orthorhombic CaAg<sub>2</sub>ZnIn in Imm2
functional: ML-r2SCAN
bulk modulus: 61 GPa

Y5Hf3TiSn3 in P21
functional: ML-r2SCAN
bulk modulus: 73 GPa

tetragonal Ca<sub>7</sub>MgCu<sub>2</sub>Ag<sub>7</sub> in I4/mcm
functional: ML-r2SCAN
bulk modulus: 43.6 GPa

tetragonal LiAlBPN<sub>4</sub> in I-4
functional: ML-r2SCAN
bulk modulus: 226 GPa

trigonal Ba<sub>2</sub>Th<sub>3</sub>AlBiTe<sub>6</sub> in P-3m1
functional: ML-r²SCAN+rVV10
bulk modulus: 41.2 GPa

trigonal In<sub>3</sub>Ge<sub>2</sub>BTe<sub>6</sub> in P-31m
functional: ML-r²SCAN+rVV10
bulk modulus: 30.4 GPa

orthorhombic CaBiAlO<sub>4</sub> in Cmcm
functional: ML-PBEsol
bulk modulus: 112 GPa

rhombohedral Mg<sub>4</sub>Sb<sub>3</sub> in R-3m
functional: ML-r²SCAN+rVV10
bulk modulus: 45.1 GPa